Estimated by a model fitted to DFT

When Ba at a Ga site paired with a Mg atom occupying a Ga site in β-Ga2O3 is calculated with ML-estimated HSE06 (remark: shallow levels aren't counted), the 0/-1 thermodynamic level (from VBM) is 1.43 eV.
We ran ML-estimated HSE06 on a complex of Mg replacing a Si atom and a Li atom at an interstitial site in 4H-SiC and found that its binding energy with the Fermi level at mid-gap is 1.63 eV.
We ran ML-estimated HSE06 on the Li_Hf-Zr_Hf complex in m-HfO2 and found that its energy released by the reaction Li_Hf(0) + Zr_Hf(0) → Li_Hf–Zr_Hf(0) is 0.06 eV.
When the -1 state of C atom at an interstitial site in GaAs (zinc-blende) is calculated with estimated r2SCAN, the migration energy is 0.9 eV.
We ran ML-predicted HSE06 on Be substituting for Al paired with a Li_Al substitution in corundum (Al2O3) (remark: shallow levels aren't counted) and found that its -2/-3 level, VBM-referenced is 2.56 eV.
When P at a site normally held by Si and the Na interstitial side by side in alpha-quartz SiO2 is calculated with surrogate HSE06, the binding energy when E_F lies at the valence band's top is -1.29 eV.
We ran surrogate HSE06 on C on Zr's site next to Sc on Zr's site in monoclinic ZrO2 and found that its binding energy (positive if they attract) (C_Zr(+1) + Sc_Zr(0) → C_Zr–Sc_Zr(+1)) is 0.73 eV.
We ran ML-predicted HSE06 on one Y atom in place of a host Zn atom in the first coordination shell of one Be atom in place of a host Zn atom in zinc-blende ZnSe and found that its binding energy (positive if they attract) (between neutral defects) is 0.16 eV.
We ran estimated HSE06 on one Ga atom in place of a host Sb atom with the As_Ga substitutional defect as its nearest neighbour in zinc-blende GaSb [F-43m] (remark: shallow levels aren't counted) and found that its transition level above valence band (0/-2) is 0.73 eV.
When Cl on N's site next to interstitial H in wurtzite AlN [P63mc] is calculated with estimated HSE06, the binding energy of the complex formed via Cl_N(+2) + H_i(+1) → Cl_N–H_i(+3) is -0.85 eV.
We ran ML-estimated HSE06 on Se substituting for C next to a Cl_i interstitial in C [Fd-3m] and found that its binding energy of the -1 complex is 1.78 eV.
We ran ML-estimated HSE06 on an oxygen atom at an interstitial site beside magnesium substituting for zinc in crystalline InGaZnO4, with Ga and Zn ordered in rows and found that its binding energy (positive if they attract) (Fermi level at mid-gap) is 0.16 eV.